Na3Mg3CoNi (I4/mmm, No. 139)
functional: ML-r²SCAN
density of states at the Fermi level: 0.39 per eV per atom

CoAuSb2 (R-3m, No. 166)
functional: ML-r²SCAN
density of states at the Fermi level: 0.46 per eV per atom

Sc4Mg3Cu (P4/mmm)
functional: ML-r²SCAN
density of states at the Fermi level: 0.8 per eV per atom

MgNiGa5 (P4/mmm, No. 123)
functional: ML-r²SCAN
density of states at the Fermi level: 0.33 per eV per atom

VNi12Ga3 (P4/mmm)
functional: ML-r²SCAN
density of states at the Fermi level: 0.52 per eV per atom

Ti6Pt7Al16 (Fm-3m, No. 225)
functional: ML-r²SCAN
density of states at the Fermi level: 0.33 per eV per atom

Cu2PSe2O (P-3m1, No. 164)
functional: ML-r²SCAN
density of states at the Fermi level: 0.36 per eV per atom

Mn6Cr2Ir16Ru5Pt6 (P-1)
functional: ML-r²SCAN
density of states at the Fermi level: 0.8 per eV per atom

SnScO4 (I41md)
functional: ML-r²SCAN
density of states at the Fermi level: 0.32 per eV per atom

Al3Ga6AgPd24Au5 (P4/m, No. 83)
functional: ML-r²SCAN
density of states at the Fermi level: 0.29 per eV per atom

WMnRu4 (P4/mmm, No. 123)
functional: ML-r²SCAN
density of states at the Fermi level: 0.8 per eV per atom

Ti2Cu6B (P63/mmc)
functional: ML-r²SCAN
density of states at the Fermi level: 0.51 per eV per atom

Ca3TaInNi3 (I-4m2, No. 119)
functional: ML-r²SCAN
density of states at the Fermi level: 0.65 per eV per atom

BaLaSi3Pd (P6/mmm)
functional: ML-r²SCAN
density of states at the Fermi level: 0.26 per eV per atom

Zr6SnGeSb3Rh6 (C2, No. 5)
functional: ML-r²SCAN
density of states at the Fermi level: 0.52 per eV per atom

AgPd2Te3 (P-3m1, No. 164)
functional: ML-r²SCAN
density of states at the Fermi level: 0.15 per eV per atom